Crystal & Symmetry & Method & RI at 589 nm (along c) \\
\hline
Y4N2S3 & Pnnm & ML-r2SCAN shifted to the HSE06 gap & 2.54 \\